# Output of a DFT surrogate

[ML-r2SCAN+rVV10] AlBPt6S16 (space group R3m): elastic constant (C11) = 126 GPa